Estimates for ideal, clean interfaces

Crystal; Functional; Remark; Work of separation [J/m²]
P63/mmc SrCuAs(10-10) on P-3m1 BaMg2P2(10-11); ML-r2SCAN+rVV10; -; 0.91
film of PtSi(100) on SiSe2(010); ML-r2SCAN+rVV10; this method failed a lab check: work of separation; 0.45
film of Zn(10-10) on CaHCl(001); ML-r2SCAN+rVV10; this method failed a lab check: work of separation; 0.27
film of InTe(111) on GdTaO4(010); ML-r2SCAN+rVV10; this method failed a lab check: work of separation; 0.41
film of MgCu2(100) on Re(10-11); ML-r2SCAN+rVV10; -; 3.84
Cmcm CrB(010) on P-31c Ti3O(10-10); ML-r2SCAN+rVV10; -; 4.21
film of CuAl2(101) on Sr2NBr(10-11); ML-r2SCAN+rVV10; this method failed a lab check: work of separation; 0.56
F-43m BeSe(111)A on P-3m1 Ac2O3(0001); ML-r2SCAN+rVV10; -; 1.58
film of CaNb2O6(100) on RbDyO2(0001); ML-r2SCAN+rVV10; -; 1.11
Fd-3m Ti2C(100) on I-42m Cu2CdSnTe4(001); ML-r2SCAN+rVV10; this method failed a lab check: work of separation; 2.08
V-terminated VB2(0001) covered by Re(0001); ML-r2SCAN+rVV10; this method has passed no lab check, and failed one on pairs that react; 5.79
Pm-3m TmTl(100) on Fm-3m Cs2SnCl6(100); ML-r2SCAN+rVV10; this method failed a lab check: work of separation; 1.26
film of Tc(10-11) on TaAs(101); ML-r2SCAN+rVV10; -; 4.49
film of NbPd3(101) on Pd4S(110); ML-r2SCAN+rVV10; -; 4.92
ZrO2-terminated BaZrO3(001) covered by Sr(001); ML-r2SCAN+rVV10; this method failed a lab check: a work of adhesion's change between two substrates; 1.35
Fm-3m YB12(110) on R-3c LaAlO3(10-14); ML-r2SCAN+rVV10; this method failed a lab check: work of separation; 2.42
β-silicon nitride-structured Si3N4(10−10) covered by Re(0001); ML-r2SCAN+rVV10; this method failed its lab check; 2.7
film of SrPd2(100) on Ni3Ge(100); ML-r2SCAN+rVV10; -; 3.1
film of Te(10-10) on ZrSiO4(110); ML-r2SCAN+rVV10; -; 0.29
Fm-3m Cu(110) on R-3c InF3(0001); ML-r2SCAN+rVV10; this method failed a lab check: work of separation; 0.86
NaTaO3(001) covered by Pb(111); ML-r2SCAN+rVV10; this method failed a lab check: a work of adhesion's change between two substrates; 0.37
film of Ti4O5(100) on Ti3InN(100); ML-r2SCAN+rVV10; -; 2.99
film of ZnTe(111)A on cubic BN(111)A; ML-r2SCAN+rVV10; -; 1.28
film of Ta3B2(111) on BaI2(001); ML-r2SCAN+rVV10; this method failed a lab check: work of separation; 0.97
film of NbSi2(0001) on Ho(10-11); ML-r2SCAN+rVV10; -; 3.12
RuAl(110) on Y2SiO5(001) (X2 oxyorthosilicate structure); ML-r2SCAN+rVV10; this method failed a lab check: a work of adhesion's change between two substrates; 1.15
film of TiB2(0001) on NiAs(10-11); ML-r2SCAN+rVV10; -; 4.72
film of Au(111) on Zn(0001); ML-r2SCAN+rVV10; -; 1.89
film of PtS2(0001) on BAs(111)B; ML-r2SCAN+rVV10; -; 0.91
film of Nb(111) on Ni(100); ML-r2SCAN+rVV10; -; 4.5
film of Mo3Si(100) on polar orthorhombic ZrO2(100); ML-r2SCAN+rVV10; this method failed a lab check: work of separation; 2.09
Sr-terminated SrVO3(001) covered by Ag(001); ML-r2SCAN+rVV10; this method has passed no lab check, and failed one on pairs that react; 0.86